Estimated by a model fitted to DFT

formula	case	theory	remark	result
monoclinic HfO2	B substituting for Hf beside As replacing an O atom	surrogate HSE06	shallow levels aren't counted	E_C − ε(+6/+4) 4.76 eV
β-SiC	Ga on C's site next to In on Si's site	estimated HSE06	-	binding energy of the complex formed via Ga_C(-1) + In_Si(-1) → Ga_C–In_Si(-2) -0.89 eV